ML-r2SCAN+rVV10 gives ordered ZrMo1.5W1.5O8 in P-6m2, No. 187 a C44 of 84 GPa.
ML-r2SCAN+U gives Mn2 O9 Sn1 Sr3 in P-3m1, No. 164 a C44 of 116 GPa.
ML-DFT (r2SCAN) gives Au1 Ni2 Sc3 Zn3 in P-62m, No. 189 a C44 of 48 GPa.
ML-DFT (r2SCAN) gives Al3 Cr2 Hf2 Pd1 Zr1 in Amm2, No. 38 a C44 of 86 GPa.
ML-DFT (r2SCAN) gives Ni1 Pd6 Rh1 in P4/mmm, No. 123 a C44 of 92 GPa.
ML-DFT (r2SCAN) predicts that OsSbS in P21/c has a C44 of 105 GPa.
ML-DFT (r2SCAN) gives Ca1 Pd3 in P63/mmc, No. 194 a C44 of 32 GPa.
ML-DFT (r2SCAN) gives TeO3 in Im-3 a C44 of 131 GPa.
ML-DFT (r2SCAN) gives Au1 Mg6 Sn1 in P4/mmm, No. 123 a C44 of 28 GPa.
ML-DFT (r2SCAN) predicts that Hf3 S1 Zr1 in Pm-3m, No. 221 has a C44 of 67 GPa.
ML-r2SCAN+U gives Al1 O6 Sn1 V1 in P42nm, No. 102 a C44 of 117 GPa.
ML-DFT (r2SCAN) gives Mn3 Se6 Te1 in R3m, No. 160 a C44 of 12 GPa.
ML-r2SCAN+rVV10 gives C22H24CsN4O4 in P-1, No. 2 a C44 of 6 GPa.
ML-DFT (r2SCAN) gives Ag4 Ca5 Ga1 In1 in P1, No. 1 a C44 of 20 GPa.
ML-DFT (r2SCAN) gives La4SiPTe2 in P2/m a C44 of 52 GPa.
ML-DFT (r2SCAN) gives As4 Pd2 Ru1 in R-3m, No. 166 a C44 of 39 GPa.
ML-r2SCAN+rVV10 predicts that ZnGeSbAs in Cc has a C44 of 47 GPa.
ML-DFT (r2SCAN) predicts that O3 Pb4 S9 Sr4 in R-3, No. 148 has a C44 of 19 GPa.
ML-DFT (r2SCAN) gives ordered Hf2.5Ti1.5SiO10 in C2/m, No. 12 a C44 of 83 GPa.
ML-DFT (r2SCAN) predicts that Mo2 Rh3 Zn1 in P4/mmm, No. 123 has a C44 of 152 GPa.
ML-DFT (r2SCAN) predicts that Ni1 S2 Sm1 in P21/c, No. 14 has a C44 of 47 GPa.
ML-r2SCAN+U gives As6 Cr2 Ni1 O39 Ti12 in C2/c, No. 15 a C44 of 83 GPa.
ML-DFT (r2SCAN) predicts that Ca6 In5 Mg1 in Cmmm, No. 65 has a C44 of 41 GPa.
ML-DFT (r2SCAN) gives MoRh2Ir5 in I4/mmm a C44 of 234 GPa.